# Neural-network predictions for materials that may not exist (not first-principles results)

crystal, symmetry, functional, remark, top zone-centre optical mode [cm-1]
LiCaAsO4, "Pnma, no. 62", ML-r2SCAN, without LO-TO splitting, 884
BaGaO3, "Cmcm, no. 63", ML-r2SCAN, without LO-TO splitting, 836
SrBi2TiO6, "R3, no. 146", ML-r2SCAN, without LO-TO splitting, 674
ZnSnTeO6, "P-31c, no. 163", ML-r2SCAN, without LO-TO splitting, 719
UAg6S3O12, "P2_1/c, no. 14", ML-r2SCAN, without LO-TO splitting, 1076
Sr3Te2O9, "R-3c, no. 167", ML-r2SCAN, without LO-TO splitting, 770
Na2RuH2F8, "C2/m, no. 12", ML-r2SCAN, without LO-TO splitting, 2931
Ba3SrSi8Se8N8, P1, ML-r2SCAN, without LO-TO splitting, 1041
FrRbMo2O7, P-1, ML-r2SCANh, without LO-TO splitting, 971
Ac2Hf2TaNbO12, "P2, no. 3", ML-PBE0, without LO-TO splitting, 826
Ca(OH)2·H2O, "Cc, no. 9", ML-r2SCAN, without LO-TO splitting, 3764
SrNiF5, "P2_1/c, no. 14", ML-r2SCAN+U, without LO-TO splitting, 641
NaMo2O2F6, "C2/m, no. 12", ML-r2SCAN+U+rVV10, without LO-TO splitting, 756
Ba3BiRhO6, "R-3c, no. 167", ML-r2SCAN, without LO-TO splitting, 528
La3ZrSc2Sb3S18, "Pna2_1, no. 33", ML-r2SCANh, without LO-TO splitting, 450
lithium triniobate (LiNb3O8), "Cm, no. 8", ML-r2SCAN, without LO-TO splitting, 951
ScSeS, "Pnma, no. 62", ML-r2SCAN, without LO-TO splitting, 330
Li2FeH5, "C2/c, no. 15", ML-r2SCAN+U, without LO-TO splitting, 1856
Sm6MoW2O18, "I-4m2, no. 119", ML-HSE06, without LO-TO splitting, 972
ZrWSe5, "Pnma, no. 62", ML-r2SCANh, without LO-TO splitting, 309
ScTeI, "C2/m, no. 12", ML-r2SCAN+rVV10, without LO-TO splitting, 266
Ba2AuInO4, P4/mmm, ML-r2SCAN, without LO-TO splitting, 691
Be2SSe, "P-4m2, no. 115", ML-r2SCAN, without LO-TO splitting, 616
Ba3Hg3GeTe6Se3, "Pmn2_1, no. 31", ML-r2SCAN+rVV10, without LO-TO splitting, 268